Learned estimates of DFT results (not simulated directly).

With ML-DFT-r2SCAN, we obtain for Al<sub>2</sub>NTi<sub>6</sub> (Fm-3m) a formation energy from the elements of -0.69 eV per atom.